These calculated values have been blurred a little, so none is exact

Y at a site normally held by Zr immediately neighbouring a single Y atom replacing Zr in HfZrO4 (Pc) (an ordered alloy) was studied in approximate HSE06 (remark: the host may rearrange around Y_Zr–Y_Zr(+1)), where its transition level above valence band (+1/0) equals 0.21 eV.